Output of a DFT surrogate for known or invented materials (not calculations)

Ca2NiAg in Pmma, orthorhombic was studied in ML-r²SCAN, where its largest principal plasma frequency equals 4.59 eV.
Cs2Mo2O7 in P-1, triclinic was studied in ML-r²SCAN, where its Poisson's coefficient ν equals 0.311.
CoAl(110)/Li3Sb(100) was studied in ML-r²SCAN+rVV10 with HSE06 band edges (remark: this method failed a lab check), where its barrier height ΦBp equals 0.35 eV.
Within ML-r²SCAN, Sr6MgGa in I4/mmm, tetragonal is found to have a density ρ of 2.90 g/cm^3.
C2/c Lu2SiO5(20-1) on R-3 MgTiO3(0001) was studied in ML-r²SCAN+rVV10, where its interface dipole potential equals 1.17 eV.
GeS in P3m1, trigonal was studied in ML-r²SCAN+rVV10, where its arithmetic mean of the phonon frequencies equals 187 1/cm.
Within ML-r²SCAN with HSE06 band edges, YGa6 on 4H-SiC(000-1) (remark: this method failed a lab check) is found to have a barrier height ΦBp of 0.87 eV.
SnCu4Sb2 in R-3m was studied in ML-r²SCAN, where its atomisation energy per atom including spin-orbit effects equals 3.25 eV atom⁻¹.
Within ML-r²SCAN+rVV10, La2Ho4Si3BiAs2 in R3m is found to have an RMS Fermi velocity of 4.90 ×10⁵ m/s.
Within ML-r²SCAN+rVV10 and r²SCAN, CsBaCdAgAs2 in P-1, triclinic is found to have a total infrared absorption intensity of 1025 km/mol.
Mg2Pt4Ga3 in Cmce was studied in ML-r²SCAN, where its atomisation energy per atom including spin-orbit effects equals 4.31 eV atom⁻¹.
Within ML-r²SCAN, a neutral sulfur vacancy defect (VS) in CoRu2S4 in R3m, rhombohedral (S-rich chemical potentials) is found to have a formation energy of the unrelaxed defect of 3.38 eV.
Within ML-r²SCAN+rVV10, Ga2Fe2Te3Se in P21/m is found to have a vibrational Helmholtz free energy at 298 K of -42 meV/atom.
Within ML-r²SCAN, Ca5Mg in Cmmm, orthorhombic is found to have a vibrational Helmholtz free energy at 100 K of 15.9 meV/atom.
BaTaCdP3O12 in P-1, triclinic (calculated at 300 K) was studied in ML-r²SCAN, where its heat-capacity-weighted phonon–phonon linewidth in per cent of frequency equals 3.83.
SrYMnFeO6 in R3, rhombohedral was studied in ML-r²SCAN+U, where its vibrational Helmholtz free energy at 200 K equals 52.7 meV/atom.